Formula; Space group; Case; Method; Remark; Result
AlO3Y; Cmcm, No. 63; C_{O}, Δμ at the growth limit of lowest defect ΔHf; ML-r2SCAN with HSE06 band edges; further charges may be stable; defect formation energy at mid-gap 3.91 eV
cubic thorium monoselenide (100) contact to tetragonal cadmium diarsenide (100), lattice match 2; -; -; ML-r2SCAN+rVV10 with HSE06 band edges; this method failed a lab check; n-type Schottky barrier 0.05 eV
titanium nitride (100)/monolayer germanium monosulfide junction; -; -; ML-r2SCAN+rVV10 with HSE06 band edges; this method failed a lab check; n-type Schottky barrier 0.29 eV
CsTbMnS3; Cmcm; temperature: 300; ML-r2SCAN; -; r2SCAN-BTE orientationally averaged lattice thermal conductivity at room temperature in the isotopically pure limit 1.97 W/mK
Ca3CdF6H4N2; Pmn2_1, No. 31; (100) facet; ML-r2SCAN; -; IP 5.48 eV
zinc oxide (000-1)/HfIr3 interface; -; -; ML-r2SCAN; -; interfacial energy γ -0.41 J m⁻²
Hg2TeMoS2O12; P-3; -; ML-r2SCAN; -; G 16.4 GPa
ErGd2O9Ta3; P1, No. 1; -; ML-r2SCAN; -; static dielectric constant ε0 18.1
NaO8Ta3; P2_1/m, No. 11; -; ML-r2SCAN; -; G 54 GPa
glassy 46Al2O3·30.7TiO2·23.4ZrO2; -; -; ML-r2SCAN; a learned potential made the glass; static relative permittivity 14.3
CrMoN2; P6_3/mmc, No. 194; V_{N}^{0}, N-rich; ML-r2SCAN; -; formation energy E_f 1.60 eV
Al4AuPd3Y2; P-4m2, No. 115; -; ML-r2SCAN; -; ΔHf -0.86 eV atom⁻¹
crystalline W3SnC4 on amorphous Al2O3 with 7 O/nm² between them; -; -; ML-r2SCAN; "a learned potential made the glass; this method failed a lab check"; effective work function 4.68 eV
Ba3F10Hf; Cmcm, No. 63; S_{F}; ML-HSE06; further charges may be stable; donor level (+1/0) above Ev 3.72 eV
amorphous Mg95Co5 oxynitride with 77% N; -; -; ML-r2SCAN with HSE06's shift; "a learned potential made the glass; this method failed a lab check"; estimated optical band gap (Tauc) 2.51 eV
B2Ba2BeO6; C2/m, No. 12; at a temperature of 300 K; ML-r2SCAN; -; κL (isotopically pure) 3.00 W/mK
O6Pt2Zr; P-31m, No. 162; -; ML-r2SCAN; -; r2SCAN-BTE orientationally averaged lattice thermal conductivity at room temperature in the isotopically pure limit 27.0 W/mK
Sb on AlN(000-1); -; -; ML-r2SCAN; -; interfacial energy γ 1.94 J m⁻²
InNSZn; R3m, No. 160; -; ML-r2SCAN+rVV10; -; G 42.5 GPa
C11H14O3S2; P21; -; ML-r2SCAN+rVV10; -; hole effective mass 9.5 m_e
Li6MgS4; P-42m; -; ML-r2SCAN; -; ΔHf -1.50 eV atom⁻¹
GaP/MgSe on ZnSe(001); -; -; ML-HSE06 + SOC; this method failed a lab check; Ec(MgSe) - Ec(GaP) 0.33 eV
Zn0.25Cd0.75Se/AlAs0.375Sb0.625 on GaSb(001); -; -; ML-HSE06 + SOC; this method failed a lab check; Ec(AlAs0.375Sb0.625) - Ec(Zn0.25Cd0.75Se) 0.91 eV
glassy Zr26Te40S34; -; -; ML-r2SCAN with HSE06's shift; "a learned potential made the glass; this method failed a lab check"; estimated optical band gap (Tauc) 1.20 eV
Fe4GaMnOs15Si12; P4/mmm, No. 123; -; ML-r2SCAN; -; incompressibility 289 GPa
cubic barium magnesium tungstate (110) covered by tetragonal hafnium oxide (100); -; -; ML-r2SCAN+rVV10 with HSE06 band edges; -; Ev(HfO2) - Ev(Ba2MgWO6) -0.16 eV
Na3P; Fm-3m; -; ML-HSEsol; -; static dielectric constant ε0 23.4
Ge2O6V; P2_1/c, No. 14; -; ML-r2SCAN+U; -; hole effective mass 11.0 m_e
K7Nb8O24; Pm-3m, No. 221; O_{i} diffusion, path: the easiest; ML-r2SCAN on a learned potential's paths; -; E_mig 1.15 eV
PS10Sb2; P2_12_12, No. 18; paired P-on-S and S-on-P antisites, charge: 0; ML-r2SCAN+rVV10; -; swap energy ΔE_swap for two nearby atoms 2.61 eV
crystalline Mo3TaC4 on amorphous HfSiO4; -; -; ML-r2SCAN; a learned potential made the glass; unrelaxed work of separation 0.89 J m⁻²
BaO6V2; I4/mmm, No. 139; (109) facet; ML-r2SCAN; -; IP 6.81 eV